# Learned estimates of DFT results for materials that may not exist

crystal; symmetry; system; theory; remark; result
CsRbTiSe2S; No. 12; point defect O_S, in the growth that favours it most; ML-r²SCAN with HSE06 band edges; further charges may be stable; energy of defect formation with the Fermi level at the gap centre 0.57 eV
Sn(100)/matlockite-type BiOCl(001); -; -; ML-r²SCAN+rVV10; this method failed a lab check; interface separation energy 0.30 J m-2
GeAt4(101) surface; No. 141; from the bulk band edges; ML-HSE06; -; ionisation energy 6.08 eV
Sr5Ca5Y12Ho8S40; No. 12; -; ML-r²SCAN+rVV10; -; electron effective mass m* 0.64 m_0
yttrium zirconium oxide (Y4ZrO8); No. 12; point defect V_Zr⁰, Zr-rich; ML-r2SCAN; -; defect formation energy 16.09 eV
NaBiNiWO6(010) surface; No. 7; -; ML-r2SCAN; -; surface energy σ 0.87 J m-2
amorphous (Bi2O3)0.538(GeO2)0.354(ZnO)0.108; -; -; ML-r²SCAN+rVV10; a learned potential made the glass; energy of formation ΔEf -1.45 eV atom⁻¹
TiFe2SiPb2O8; No. 1; -; ML-r2SCAN; -; enthalpy of formation -2.11 eV atom⁻¹
strontium magnesium yttrium telluride (SrMgY4Te8); No. 2; at 300 K; ML-r²SCAN+rVV10; -; lattice thermal conductivity κ_pure of isotopically pure material 1.59 W/mK
Pd(111)/litharge-type SnO(001); -; -; ML-r²SCAN+rVV10 with HSE06 band edges; -; n-type Schottky barrier -0.07 eV
HfTa3Ga2 intermetallic; No. 123; -; ML-r2SCAN; -; ωp 4.57 eV
La2Al3; Fdd2; -; ML-r2SCAN; -; modulus of elasticity in shear 29.1 GPa
NbRh3 on InGaAs2(001); -; -; ML-r²SCAN with HSE06 band edges; this method failed a lab check; n-type Schottky barrier 0.02 eV
Mg(0001) on TaN-ended TaN(0001) (ε-TaN structure); -; -; ML-r²SCAN+rVV10; this method failed a lab check; interface separation energy 2.54 J m-2
amorphous Ge3Si12As56S29 (at.%); -; -; an ML model of a learned potential; -; mass density ρm 3.39 g/cm3
Li4Mn9Nd2GeO16; No. 115; -; ML-r²SCAN+U; -; B0 114 GPa
HgSiMoO6; Pbcn; -; ML-r²SCANh; without LO-TO splitting; ω_max(Γ) 998 cm⁻¹
Ti3AlC2/O-terminated diamond(001) metal-semiconductor junction; -; -; ML-r2SCAN; -; interface energy per unit area -6.61 J m-2
Y3Pd4Ru4 intermetallic; No. 71; -; ML-r2SCAN; -; ωp 3.24 eV
barium gold arsenide (BaAu2As4); No. 70; (013) surface; ML-r2SCAN; -; surface energy σ 0.49 J m-2
LiGaP2O6F2; No. 14; -; ML-r²SCAN+U; -; modulus of elasticity in shear 37.5 GPa
Ti5Te4/SiGe(001) metal-semiconductor junction; -; -; ML-r2SCAN; -; interface energy per unit area 0.65 J m-2
amorphous Al2O3 covered by Y3Ag, with 4.5 interfacial O atoms per nm²; -; -; ML-r2SCAN; "a learned potential made the glass; this method failed a lab check"; effective workfunction Φ_eff 3.30 eV
CsSbH2Cl8; No. 2; point defect Ba_Cs; ML-HSE06; further charges may be stable; ε(+/0) − Ev 2.55 eV
Ba0.5Ca0.5Zr0.5Hf0.5O3/LaLu0.75Al0.25O3 on PbSnO3(001); -; -; an ML model of a dielectric-dependent hybrid with spin–orbit coupling; this method failed a lab check; CBO (second layer − the first layer) 1.51 eV
sodium bismuth cadmium chloride (NaBiCdCl6); No. 163; -; ML-r²SCAN+U+rVV10; -; electron effective mass m* 1.38 m_0
Sr3Co4Ge6S15; No. 111; point defect H_i; ML-r²SCAN with HSE06 band edges; further charges may be stable; ε(0/-) − Ev 1.63 eV
Ca3LuPS3; No. 123; -; ML-HSE06; -; predicted band gap 1.01 eV
amorphous Al0.5B0.5O1.09N0.27 on a single-layer MoTe2 substrate; -; -; ML-r²SCAN with hybrid band edges; "a learned potential made the glass; this method failed a lab check"; CBO (insulator − the semiconductor) 2.00 eV
CuSiAuSe3; R32; (10-14) surface; ML-r2SCAN; -; ionisation energy 5.47 eV
amorphous (SnO2)0.369(MgO)0.313(Al2O3)0.117(ZnO)0.201; -; -; ML-r²SCAN+rVV10; a learned potential made the glass; material density 4.98 g/cm3
EuIn3 intermetallic; No. 221; In hopping between interstitial positions, path: the easiest; ML-r²SCAN on a learned potential's paths; -; migration energy 0.15 eV